Surrogate-model predictions for known or invented materials (not calculations):

We ran ML-r²SCAN on rhombohedral Na₃In₃RuO₈ in R3̄m, No. 166 (T = 300 K) and found that its lattice thermal diffusivity is 2.25 mm²/s.

We ran ML-r²SCAN on triclinic Mg₃MnAl₂SiO₁₁ in P1̄, No. 2 (T = 300 K) and found that its lattice thermal diffusivity is 2.98 mm²/s.

When ScSeBr in Pmmn (at 300 K) is calculated with ML-r²SCAN+rVV10, the lattice thermal diffusivity is 3.41 mm²/s.

When orthorhombic BaZn₂O₃ in Immm, No. 71 (T = 300 K) is calculated with ML-r²SCAN, the lattice thermal diffusivity is 1.58 mm²/s.